# Surrogate-model predictions for real and hypothetical materials

Pd2Y3Fe (space group #15)
functional: ML-r2SCAN
ωp: 2.22 eV

Lu2CoAl4Si2 (space group I4/mmm)
functional: ML-r2SCAN
ωp: 3.34 eV

SrSc5Zn6 (space group #4)
functional: ML-r2SCAN
ωp: 2.95 eV

Sc3Cu2Zn7 (space group R-3m)
functional: ML-r2SCAN
ωp: 4.63 eV

YbMnBi2 (space group #12)
functional: ML-r2SCAN
ωp: 3.09 eV

Pt9Te7 (space group #160)
functional: ML-r2SCAN
ωp: 3.25 eV

V4MnSi (space group #123)
functional: ML-r2SCAN
ωp: 3.05 eV

Rb3Li2In10Ir (space group #216)
functional: ML-r2SCAN
ωp: 2.61 eV